ML-r²SCAN predicts that orthorhombic Al4In4Se9S in No. 54 has an electronic polarisability of 73 Å³ per formula unit.

ML-r2SCAN+U and HSE06 predicts that La5Co2S12 in P1 has an electronic polarisability of 72 Å³ per formula unit.

ML-r2SCAN and r2SCAN+rVV10 predicts that antifluorite Na2Te has an electronic polarisability of 10.8 Å³ per formula unit.

ML-r²SCAN gives orthorhombic Br2PdCl4 in No. 64 an electronic polarisability of 29.2 Å³ per formula unit.

ML-HSE06 predicts that RbTmSe2 in R-3m has an electronic polarisability of 15.5 Å³ per formula unit.

ML-r²SCAN gives monoclinic BaTi(PO4)2 in No. 12 an electronic polarisability of 17.0 Å³ per formula unit.

ML-HSE06 predicts that tetragonal AsFeO3 in No. 99 has an electronic polarisability of 8.6 Å³ per formula unit.

ML-r²SCAN predicts that rhombohedral Ca7Zr(BO3)6 in No. 148 has an electronic polarisability of 36.6 Å³ per formula unit.

ML-r²SCAN predicts that tetragonal SrMgZnN2 in No. 107 has an electronic polarisability of 11.2 Å³ per formula unit.

ML-HSE06 predicts that Gd3CuO6 in P-1 has an electronic polarisability of 17.8 Å³ per formula unit.

ML-r2SCAN and r2SCAN+rVV10 predicts that tetragonal BiGa2S4 in No. 126 has an electronic polarisability of 26.3 Å³ per formula unit.

ML-HSE06 gives monoclinic Ni2Sn3O8 in No. 12 an electronic polarisability of 18.4 Å³ per formula unit.

ML-HSE06 predicts that tetragonal ScPaV2O8 in No. 82 has an electronic polarisability of 19.4 Å³ per formula unit.

ML-HSE06 predicts that MgAu2F8 in P21/c has an electronic polarisability of 12.1 Å³ per formula unit.

ML-HSE06 predicts that orthorhombic KLaNb4O12 in No. 26 has an electronic polarisability of 34.0 Å³ per formula unit.

ML-r²SCAN predicts that hexagonal AlYS3 in No. 169 has an electronic polarisability of 16.9 Å³ per formula unit.

ML-r²SCAN predicts that CaAsO3Re in Pnma has an electronic polarisability of 13.4 Å³ per formula unit.

ML-r²SCAN gives cubic Rb3Mg(CO3)2Cl in No. 203 an electronic polarisability of 17.1 Å³ per formula unit.

ML-HSE06 gives CuPd2O3 in R-3m an electronic polarisability of 11.5 Å³ per formula unit.

ML-r²SCAN gives tetragonal CuZn2PS in No. 137 an electronic polarisability of 14.7 Å³ per formula unit.

ML-HSE06 gives monoclinic TiTl2Ge5O12 in No. 14 an electronic polarisability of 34.7 Å³ per formula unit.

ML-r2SCAN and HSE06 predicts that SrBaAs2O7 in P21/c has an electronic polarisability of 15.7 Å³ per formula unit.

ML-r²SCAN predicts that orthorhombic Na3Nd2(BO3)3 in No. 38 has an electronic polarisability of 19.4 Å³ per formula unit.

ML-r2SCAN and HSE06 gives rhombohedral MgAl3GeN5 in No. 160 an electronic polarisability of 14.2 Å³ per formula unit.